Wherever a method is named below, the value is a machine-learned estimate of what it would give, not a calculation or measurement. Some random noise has been added.

Within the estimated HSE06 approximation, the neutral binding energy (referenced to the two isolated neutral defects, positive if pairing is favoured) for germanium with interstitial C sitting right next to a single Cr atom replacing Ge takes the value 2.62 eV.
In this work, the binding energy (drop in energy from two distant neutral defects to one neutral pair) for the nearest-neighbour configuration of the Mn_Ge substitutional defect and the Mg_Si substitutional defect in SiGe (F-43m) at the estimated HSE06 level is 0.11 eV.
Modelling HfZrO4 with a single C interstitial sitting right next to the Cd-on-Hf substitution with estimated HSE06, one finds that the pair binding energy (neutral charge states, negative if unbound) is 2.91 eV.
Entry for RuO2(100) (rutile structure) coated with Au(111), with Cl at an areal density of 10.3 nm^-2 at the boundary (remark: not checked against measurements): estimated r2SCAN interfacial work of separation (both surfaces relaxed, impurity retained by the one that binds it more strongly) = 0.46 J/m².
The neutral complex binding energy for the nearest-neighbour configuration of the C_i defect and Ba on the Hf sublattice in Hf0.5Zr0.5O2 in hafnia's polar orthorhombic form, with Hf and Zr in alternate (001) planes, according to estimated HSE06, is 2.99 eV.
Within estimated r2SCAN, the dopant segregation energy (positive if the dopant prefers the semiconductor interior to every interface site) for the Yb3Si5/SiGe(001) interface with an extra Sc atom between lattice sites (remark: an idealized interface) comes to -1.3 eV.
Using estimated HSE06, we find that the binding energy (separated minus paired, all defects neutral) for a complex of an added Cu atom on top of the layer and F occupying one Mo site at nearest-neighbour separation in monolayer MoTe2 is 2.7 eV.
The association energy (energy released on pairing, with all species neutral) obtained with estimated HSE06 for a defect pair in SiGe (F-43m) with a single Pt atom replacing Ge next to substitutional F on the Ge site is 0.9 eV.
Based on estimated HSE06, the binding energy for Ga2O3 (C2/m) with the O interstitial sitting right next to Cd at a site normally held by Ga (remark: all defects neutral) is estimated at about 0.4 eV.
For an extra Co atom between lattice sites sitting between the amorphous Sc2O3 film and the Si3Ge(001) surface (remark: an idealized interface; a learned potential made the glass), the estimated r2SCAN dopant segregation energy is -0.4 eV.
The neutral-interstitial binding energy obtained with estimated HSE06 for C at an interstitial site trapped by a complex of one vacancy and two Be on adjoining lattice sites in Si is 5.0 eV.
Method: estimated HSE06; property: binding energy (energy released when two neutral defects form a neutral pair); structure: the first-neighbour pair formed by Ta at an interstitial site and Ni occupying one Ti site in rutile TiO2; value: about 4.87 eV.
The estimated HSE06 result for the neutral-pair binding energy of an adsorbed C atom as a nearest neighbour of a single Zn atom replacing Mo in monolayer MoS2 is 1.8 eV.
As for an interface between NbAu2 (relaxed from COD 1510446) and Si(001) containing an interstitial Co atom (remark: an idealized interface), the segregation energy (negative when the best interface site is more stable than a site inside the semiconductor) with estimated r2SCAN comes out at about -1.1 eV.
At the estimated HSE06 level, the attachment energy (one extra neutral interstitial joining a neutral cluster, positive if bound) for silicon containing an interstitial Sc atom attached to a complex of one vacancy and three Se on adjoining lattice sites is 2.3 eV.
For the relaxed work of separation (impurity left on the energetically preferred surface) for Cu(111) on Ni2Si(210) (Co2Si structure) with 1/3 ML of B where the two meet (remark: this method has passed no lab check, and failed one on pairs that react), the estimated r2SCAN+rVV10 value is 3.52 J/m2.
The estimated HSE06 data give the total vacancy-dopant binding energy for a dopant-vacancy complex of composition N3TeV in silicon (remark: all defects neutral) as 10.8 eV.
The estimated HSE06 data give the neutral-state binding energy for the 1NN complex of C occupying one Ge site with Co occupying one Si site in SiGe as 0.41 eV.
